ML-r2SCAN on a learned potential's paths predicts that Zr migration by the vacancy mechanism in Zr3CoPdRu (space group P4/mmm) (path: the easiest) has an E_mig of 1.05 eV.
ML-HSE06 + spin-orbit coupling gives the GaAs₁₋ₓPₓ (x = 0.3125)/AlAs₁₋ₓPₓ (x = 0.875) heterojunction, coherently strained to (001)-oriented In₀.₁₂₅Ga₀.₈₇₅P (remark: this method failed a lab check) a conduction band lineup (second layer measured from the first layer) of -0.62 eV.
ML-HSE06 predicts that Er(HSO₄)₃-II (remark: 4f levels left out) has an estimated bandgap of 8.10 eV.
ML-r2SCAN+rVV10 predicts that monolayer SnSe2 on Os(10-10) has a rigid work of separation of 5.81 J/m^2.
ML-r2SCAN+U gives NaSmCoWO₆ (space group P2₁) a compression modulus of 144 GPa.
ML-r2SCAN+rVV10 predicts that non-crystalline Si₀.₆₂Al₀.₂₅B₀.₁₃OxNy (N/(N+O) = 0.54) (remark: a learned potential made the glass) has a material density of 2.78 g/cm^3.
ML-HSE06 predicts that the (112̄0) surface plane of ZnCN₂ (space group R3̄m) (from the bulk band edges) has an ionisation energy of 6.14 eV.
ML-r2SCAN predicts that non-crystalline Ge₀.₅₂Hf₀.₂₆Ti₀.₂₂O₂ (remark: a learned potential made the glass) has a DC dielectric constant of 11.8.